Values estimated by a neural network for possibly hypothetical materials (not simulated directly):

Ti₃Cu₄ on a 4H-SiC(0001) substrate by ML-DFT-r2SCAN => γ_int 1.10 J/m2
β-TeO₃(01-12)/cubic GaAs(100) heterojunction by ML-r²SCAN+rVV10 with HSE06 band edges => barrier height for holes going from TeO₃ to GaAs -2.73 eV
cubic LaS(100)/hexagonal MoP(10-10) stack by ML-r²SCAN+rVV10 (remark: this method failed a lab check) => work of interfacial separation 2.05 J/m2
CuV₅Sb₃(0001) surface (space group P6₃/mcm, hexagonal) by ML-DFT-r2SCAN => E_surf 1.20 J/m2
SnSi2O5 (space group P21/c) by ML-DFT-HSE06 => estimated energy band gap 4.32 eV
cubic CoSi₂(110)/tetragonal CuInSe₂(110) stack by ML-r²SCAN+rVV10 (remark: this method failed a lab check) => work of interfacial separation 1.43 J/m2
K₂P₇I₁₁ (space group P1, triclinic) by ML-r²SCAN+rVV10 => hole effective mass m_p* 2.82 m₀
K₀.₅Ag₀.₅Sb₀.₅Nb₀.₅O₃/Ba₀.₅Sr₀.₅Sn₀.₂₅Ti₀.₇₅O₃ grown on PbHfO₃(001) by an ML model of a dielectric-dependent hybrid + SOC (remark: this method failed a lab check) => barrier height for electrons going from K₀.₅Ag₀.₅Sb₀.₅Nb₀.₅O₃ to Ba₀.₅Sr₀.₅Sn₀.₂₅Ti₀.₇₅O₃ -0.34 eV
Al₀.₇₅Ga₀.₂₅As₀.₉₃₇₅P₀.₀₆₂₅/Al₀.₃₁₂₅In₀.₆₈₇₅As₀.₅₆₂₅P₀.₄₃₇₅ grown on AlP(001) by ML-HSE06 + SOC (remark: this method failed a lab check) => barrier height for holes going from Al₀.₇₅Ga₀.₂₅As₀.₉₃₇₅P₀.₀₆₂₅ to Al₀.₃₁₂₅In₀.₆₈₇₅As₀.₅₆₂₅P₀.₄₃₇₅ -0.28 eV
In₀.₆₈₇₅Ga₀.₃₁₂₅As₀.₇₅P₀.₂₅/Al₀.₅Ga₀.₅As₀.₅₆₂₅Sb₀.₄₃₇₅ grown on InP(110) by ML-HSE06 + SOC (remark: this method failed a lab check) => barrier height for holes going from In₀.₆₈₇₅Ga₀.₃₁₂₅As₀.₇₅P₀.₂₅ to Al₀.₅Ga₀.₅As₀.₅₆₂₅Sb₀.₄₃₇₅ -0.21 eV
orthorhombic SrSi₆N₈(100)/rhombohedral RbTbS₂(10-11) heterojunction by ML-r²SCAN+rVV10 with HSE06 band edges (remark: 4f levels left out) => barrier height for holes going from SrSi₆N₈ to RbTbS₂ -0.39 eV
ZnHgSe₂ (space group Ibam, orthorhombic), As_Se center by ML-r²SCAN+rVV10 with HSE06 band edges (remark: further charges may be stable) => (1-/0) defect level above the top of the valence band 0.39 eV
3C-Ag(111)/tetragonal AlGaAs₂(100) [zincblende (110)] stack, fit 2 by ML-r²SCAN+rVV10 (remark: this method failed a lab check) => work of interfacial separation 1.20 J/m2
PuSrF₆ (space group R-3m, rhombohedral) by ML-DFT-HSE06 => estimated energy band gap 3.94 eV
C₂₄H₂₄B₆Si₈S₂Ge (space group P-1, triclinic) by ML-r²SCAN+rVV10 => elastic shear modulus 12.6 GPa
BaCu2Si2O7 (space group Cmcm), Cd on Cu's site by ML-r²SCAN with HSE06 band edges (remark: further charges may be stable) => (1-/0) defect level above the top of the valence band 3.29 eV
In₀.₅₆₂₅Al₀.₄₃₇₅As₀.₁₈₇₅P₀.₈₁₂₅/ZnTe grown on InP(001) by ML-HSE06 + SOC (remark: this method failed a lab check) => barrier height for holes going from In₀.₅₆₂₅Al₀.₄₃₇₅As₀.₁₈₇₅P₀.₈₁₂₅ to ZnTe -0.56 eV
WZr₂MnO₈ (space group C2/m, monoclinic), at 300 K by ML-r²SCAN+U => lattice thermal conductivity without isotope scattering 5.0 W/mK
Re₂Bi₃O₉ (space group C2/m, monoclinic) by ML-DFT-HSE06 => estimated energy band gap 0.00 eV
Rh₇AgVMg₈ (space group Cmmm, orthorhombic) by ML-DFT-r2SCAN => estimated energy band gap 0.00 eV
tetragonal Nb₃B₂(100)/tetragonal MgSiAs₂(001) by ML-r²SCAN+rVV10 with HSE06 band edges (remark: this method failed a lab check) => electron injection barrier 0.81 eV
MgSiP₂ (space group P4/mmm, tetragonal) by ML-DFT-r2SCAN => electron-phonon resistivity at 300 K 24.6 μΩ-cm
Ca₃Ge₂P₄ (space group P2₁/c, monoclinic), N_P center, in the growth that favours it most by ML-r²SCAN with HSE06 band edges (remark: further charges may be stable) => formation energy (E_F = E_g/2) 1.45 eV
Bi₂Li₄O₅(010) surface (space group Pnna, orthorhombic), from the bulk band edges by ML-DFT-HSE06 => valence band maximum below the vacuum level 5.60 eV